ML estimates for possibly hypothetical materials:

We ran ML-r²SCAN+rVV10 on RbIn$_{4}$C$_{14}$S$_{8}$ in #143 and found that its predicted band-gap energy is 0.00 eV.
We ran ML-DFT-r2SCAN on Ca$_{10}$(PO$_{4}$)$_{6}$S in #3 (remark: without LO-TO splitting) and found that its top zone-centre optical mode is 1138 cm-1.
We ran ML-DFT-r2SCAN on Rb$_{2}$TiO$_{3}$ in #15 and found that its ε$_{∞}$ (r2SCAN) is 3.06.
We ran ML-r²SCAN+rVV10 on Au (111) on Mg-terminated KMgF$_{3}$ (001) (remark: this method failed a lab check) and found that its W$_{sep}$ is 0.48 J m-2.
When monolayer SnO on Co(10-10) is calculated with ML-r²SCAN+rVV10 with HSE06 band edges (remark: this method failed a lab check), the n-type Schottky barrier height is 1.78 eV.
When the β-Al$_{1.5}$In$_{0.5}$O$_{3}$/β-Al$_{0.75}$Ga$_{1.25}$O$_{3}$ heterojunction, strained to β-Al$_{1.25}$In$_{0.25}$Ga$_{0.5}$O$_{3}$ (001) is calculated with an ML model of a dielectric-dependent hybrid + spin-orbit coupling (remark: this method failed a lab check), the hole barrier from β-Al$_{1.5}$In$_{0.5}$O$_{3}$ into β-Al$_{0.75}$Ga$_{1.25}$O$_{3}$ is -0.15 eV.
We ran ML-DFT-r2SCAN on a (11$\bar{2}$0) slab of NaCaSi$_{4}$ in #160 and found that its work function is 3.76 eV.
We ran ML-DFT-r2SCAN on monoclinic Na2Mg2US6 in C2/m (temperature: 300) and found that its directionally averaged lattice thermal conductivity κ$_{l}$ at 300 K for a monoisotopic composition (Peierls–Boltzmann equation, r2SCAN) is 2.05 W/m·K.